Rough figures, taken from calculations and perturbed at random

- monoclinic HfO₂, V_O-mediated S_O diffusion, doubly positive: approximate r²SCAN energy barrier for migration within the (1 0 0) plane 2.41 eV
- baddeleyite (ZrO₂), complex of a Sr substitutional on Zr and an Y substitutional on Zr (Sr_Zr–Y_Zr): approximate HSE (remark: the host may rearrange around Sr_Zr–Y_Zr(0); the host may rearrange around Sr_Zr–Y_Zr(-1)) trap level Et − Ev (-/0) 0.75 eV
- α-quartz SiO₂, complex of a F substitutional on O and a N substitutional on O (F_O–N_O): approximate HSE (remark: F_O–N_O(0) has rearranged away from the named sites) pair binding energy (positive = bound) for EF at midgap 3.98 eV
- θ-Al₂O₃, V_O-mediated N_O diffusion, singly negative: approximate HSE (remark: At the highest saddle the closed shell isn't the lowest electronic state) migration energy barrier along the [0 1 0] direction 4.94 eV
- diamond cubic Si (Fd-3m), S on Si's site next to interstitial Ni: approximate HSE pair binding energy (positive = bound) for S_Si× + Niᵢ× → (S_Si-Niᵢ)× 0.39 eV
- wurtzite ZnO (No. 186), complex of an Ag substitutional on Zn and a Mg substitutional on Zn (Ag_Zn–Mg_Zn): approximate HSE trap level Et − Ev (0/+) 0.22 eV
- monoclinic Ga₂O₃, complex of a Zn substitutional on Ga and a vacancy on the O sublattice (Zn_Ga–V_O): approximate HSE pair binding energy (positive = bound) for Zn_Ga′ + V_O× → (Zn_Ga-V_O)′ 0.43 eV
- 3C-SiC, complex of an O substitutional on C and a vacancy on the C sublattice (O_C–V_C): approximate HSE pair binding energy (positive = bound) for O_C• + V_C× → (O_C-V_C)• 1.75 eV
- monoclinic HfZrO₄ (No. 7), complex of a La substitutional on Zr and a Ti substitutional on Hf (La_Zr–Ti_Hf), atomically ordered alloy: approximate HSE pair binding energy (positive = bound) for La_Zr′ + Ti_Hf′ → (La_Zr-Ti_Hf)′′ 0.13 eV
- h-BN, complex of a Be substitutional on B and a Mg substitutional on B (Be_B–Mg_B): approximate HSE (remark: Be_B–Mg_B(-1) has rearranged away from the named sites) pair binding energy (positive = bound) for Be_B′ + Mg_B× → (Be_B-Mg_B)′ 0.41 eV